# ML estimates for real and hypothetical materials (not simulated directly)

| crystal | symmetry | functional | heat of formation [eV atom⁻¹] |
|---|---|---|---|
| C11H14N4O2 | P1 | ML-r2SCAN+rVV10 | -0.16 |